Source of all values: a machine-learned model estimating the named method's output, not calculations or measurements. Some random noise has been added.

For a single Zr atom replacing Ga in the first coordination shell of the Nb_Ga substitutional defect in β-Ga2O3, the ML-estimated HSE06 defect-pair binding energy (all species neutral, positive for attraction) is about 0.02 eV.
In this work, the pair stabilization energy (energy saved by combining two neutral defects into a neutral complex) for P at a site normally held by Ge directly beside the Na_i defect in quartz-type GeO2 at the ML-estimated HSE06 level is about 1.3 eV.
When Br occupying one S site in the first coordination shell of the Zn monovacancy in ZnS is treated with ML-estimated HSE06, the pair binding energy (neutral charge states, negative if unbound) is 3.98 eV.
The ML-estimated HSE06 neutral-pair binding energy for a complex of Si occupying one As site and an extra S atom between lattice sites at nearest-neighbour separation in BAs (F-43m) is 1.92 eV.
The ML-estimated HSE06 result for the pair binding energy (neutral charge states, negative if unbound) of W occupying one Zn site directly beside Mg on the Zn sublattice in ZnTe (F-43m) is 0.8 eV.
At the ML-estimated HSE06 level, the binding energy (drop in energy from two distant neutral defects to one neutral pair) for O on the N sublattice directly beside the H_i defect in Si3N4 is about 1.1 eV.
Property: defect binding energy (pair and separate parts all uncharged, positive means bound); system: a complex of a single F atom replacing O and Na occupying one Al site at nearest-neighbour separation in α-Al2O3; ML-estimated HSE06 value: 7.23 eV.
At the ML-estimated HSE06 level, the pair dissociation energy (energy needed to split the neutral pair into isolated neutral defects) for Nb occupying one Be site adjacent to Si occupying one O site in BeO (P63mc) is 4.6 eV.
For GeO2 (P42/mnm) with the Cl_i defect sitting right next to the B_Ge substitutional defect (remark: all defects neutral), the ML-estimated HSE06 defect-pair binding energy is 3.8 eV.
For the Al_i defect and one Cl atom in an interstitial position in adjacent positions in the rutile GeO2 lattice, the ML-estimated HSE06 association energy (energy released on pairing, with all species neutral) is 2.6 eV.
If you need the neutral complex binding energy for Ga on the B sublattice and one Se atom in place of a host As atom on neighbouring sites in BAs (F-43m), ML-estimated HSE06 gives 0.9 eV.
The ML-estimated HSE06 result for the binding energy (neutral pair relative to its separate neutral parts, positive if bound) of the first-neighbour pair formed by the N_Te substitutional defect and interstitial Ni in CdTe is 2.0 eV.
Method: ML-estimated HSE06; property: neutral binding energy (referenced to the two isolated neutral defects, positive if pairing is favoured); structure: the Ta-on-Si substitution next to substitutional P on the Si site in 3C-SiC; value: 1.3 eV.
ML-estimated HSE06 | TiO2 (I41/amd) containing an extra Zr atom between lattice sites and Zn at a site normally held by Ti as nearest neighbours | complex binding energy (sum of the two neutral formation energies minus that of the neutral pair) | about 4.96 eV
The ML-estimated HSE06 neutral-state binding energy for a pair of adjacent defects in 4H-SiC comprising Nb at a site normally held by Si and interstitial Ti is about 1.25 eV.
